Estimates from a network trained on simulations:

When the (0001) surface of YRhHf [P63mc] is calculated with ML-r²SCAN, the surface energy is 1.4 J/m².
We ran ML-r²SCAN on a Sr₆GeAsN₂(101) slab [Pmn2₁, #31] and found that its surface energy is 0.6 J/m².